# Learned estimates of DFT results for materials that may not exist (not calculations)

At the ML-DFT (r2SCAN) level, rhombohedral lithium zinc vanadate [R3] shows a bulk elastic modulus of 74 GPa.
At the ML-DFT (r2SCAN) level, monoclinic Zn₆Fe₆CuB [Pm] shows a formation energy per atom of 0.0 eV per atom.
At the ML-r2SCAN+rVV10 level, trigonal CdBeTe₂ [P3m1] shows a conduction-band effective mass of 0.3 m_e.
According to ML-r2SCAN+rVV10 with HSE06 band edges, a VN(100) contact to single-layer MoS₂ (remark: this method failed a lab check) has a Schottky barrier to the conduction band of 0.2 eV.
At the ML-r2SCAN+rVV10 level, the (103) surface of tetragonal PtMg [P4/mmm] shows a workfunction of 4.2 eV.
At the ML-r2SCAN+rVV10 with HSE06 band edges level, a Fe(100) contact to single-layer PtS₂ (remark: this method failed a lab check) shows a Schottky barrier to the conduction band of 1.5 eV.
According to ML-r2SCAN+rVV10 with HSE06 band edges, P21/c Ag2SiS3(001) on Fm-3m PbSe(110) has a valence band offset of Ag₂SiS₃ with respect to PbSe of -1.0 eV.
At the ML-DFT (r2SCAN) level, tetragonal beryllium phosphorus nitride [I4̄] shows a predicted energy gap of 4.1 eV.
At the ML-DFT (r2SCAN) level, melt-quenched amorphous NiB (atomic ratio Ni:B = 51:49) (remark: a learned potential made the glass) shows a formation energy of -0.1 eV per atom.
According to ML-r2SCAN+D3, melt-quenched amorphous GeSiAsTeSe (atomic ratio Ge:Si:As:Te:Se = 23:20:13:36:8) (remark: a learned potential made the glass) has a formation energy of 0.0 eV per atom.
At the ML-r2SCAN, from the Fermi surface level, Mg2Si3 [Imm2] shows a mean plasma energy ħω_p of 5.3 eV.
According to ML-DFT (r2SCAN), tetragonal KNaLaNbO₅ [P4/nmm] has a formation energy per atom of -2.9 eV per atom.
At the ML-DFT (r2SCAN) level, monoclinic Ba₂LaNbO₆ [Pc] shows a modulus of elasticity in shear of 45 GPa.
According to ML-DFT (r2SCAN), RaSr3Zr4O12 [P4/mmm] has a high-frequency relative permittivity of 4.3.
At the ML-DFT (r2SCAN) level, the (111) surface of PaPt5Si [P4/mmm] shows a workfunction of 4.5 eV.
According to an ML model of a dielectric-dependent hybrid+SOC, AgNb₀.₂₅Ta₀.₇₅O₃/SrHf₀.₇₅Zr₀.₂₅O₃ on Ba₀.₅Pb₀.₅ZrO₃(001) (remark: this method failed a lab check) has a valence band offset of AgTa₀.₇₅Nb₀.₂₅O₃ with respect to SrZr₀.₂₅Hf₀.₇₅O₃ of 1.1 eV.